Estimated by a model fitted to DFT

Formula  Method  Remark  Ideal work of separation [J/m2]
tetragonal Mo₃B₂(110) with a hexagonal Sm(0001) overlayer  estimated r2SCAN+rVV10  -  3.99
cubic LaNi₂(111) with a monoclinic TaAs₂(201̄) overlayer  estimated r2SCAN+rVV10  -  2.4
orthorhombic Ti₉Se₂(100) with a bcc Ta(110) overlayer  estimated r2SCAN+rVV10  -  4.17
AgMg(110)/rutile-type GeO₂(101) stack  estimated r2SCAN+rVV10  this method failed a lab check: a work of adhesion's change between two substrates  2.67
rhombohedral InSe(0001) with a hexagonal GaN(101̄0) overlayer  estimated r2SCAN+rVV10  -  0.36
rock-salt SrPo(100) with a cubic YbHg(110) overlayer  estimated r2SCAN+rVV10  this method failed a lab check: work of separation  0.9
cubic ScNiBi(110) with a cubic GaP(110) overlayer  estimated r2SCAN+rVV10  -  1.42
orthorhombic Sb₂Se₃(101) with a tetragonal Pt₃Ge(112) overlayer  estimated r2SCAN+rVV10  this method failed a lab check: work of separation  1.18